Task: estimate the ML-r2SCANh result for monoclinic Cu8In7CrSe8S8 [C2, monoclinic].
Answer: E_form -0.62 eV/atom

Task: estimate the ML-r2SCAN result for a crystalline Ag3Nb/amorphous Al2O3 gate stack (remark: a learned potential made the glass).
Answer: work of adhesion Wad for rigid separation 1.40 J m-2

Q: What does ML-HSE06 give for monoclinic Zn14InGa3O20 [Pm, monoclinic]?
A: The predicted band-gap energy is 2.51 eV.

Q: What does ML-r2SCAN+rVV10 with HSE06 band edges give for Hf2S(0001) (P63/mmc) on SrTiO3(100) (Pm-3m) (remark: this method failed a lab check)?
A: The Ec − EF at the interface is 0.08 eV.

Q: What does ML-r2SCAN give for monoclinic Ba6B41Ru6O21 [C2, monoclinic]?
A: The predicted band-gap energy is 0.00 eV.

Q: What does ML-r2SCAN+rVV10 give for a neutral La vacancy in La5GaTe8 [I-4] (La-rich)?
A: The defect formation energy is 5.27 eV.

Q: What does ML-r2SCAN give for amorphous Si69La31 oxynitride with 28% N (remark: a learned potential made the glass)?
A: The predicted gap with tail states is 3.39 eV.

Task: estimate the ML-r2SCAN with HSE06 band edges result for Rb on P's site in Rb2GdP2S7 [C2] (in the growth that favours it most) (remark: further charges may be stable).
Answer: defect formation enthalpy with the Fermi energy at midgap 2.61 eV

Task: estimate the ML-r2SCAN result for monoclinic Sr3PdGa10O20 [C2/m, monoclinic].
Answer: effective mass of holes 4.5 mₑ

Q: What does ML-r2SCAN+rVV10 with HSE06 band edges give for NaH(100) (Fm-3m) deposited on Ge(100) (Fd-3m)?
A: The valence band offset Ev(NaH) − Ev(Ge) is -2.77 eV.

Task: estimate the ML-r2SCAN result for a-Al14.6In11.2Si10Ba2.7O61.5 (remark: a learned potential made the glass).
Answer: static dielectric constant ε0 9.4

Task: estimate the ML-r2SCAN result for orthorhombic Sc2Ti6Pd9Pt12 [Pmmm, orthorhombic].
Answer: unscreened plasma frequency 2.69 eV

Q: What does ML-r2SCAN give for monoclinic CaLa2Ir [P21/m, monoclinic]?
A: The unscreened plasma frequency is 2.47 eV.

Q: What does ML-r2SCAN and HSE06 give for rhombohedral CuHAsO4 [R-3, rhombohedral]?
A: The static relative permittivity is 5.48.

Task: estimate the ML-r2SCAN+U result for the (100) face of monoclinic RbInMnWO6 [P21, monoclinic].
Answer: VBM depth below vacuum 2.57 eV

Q: What does ML-r2SCAN+rVV10 with HSE06 band edges give for Fm-3m Cs2TeBr6(100) on P-4m2 AlInP2(100) [zincblende (110)]?
A: The valence band offset Ev(Cs2TeBr6) − Ev(AlInP2) is -1.20 eV.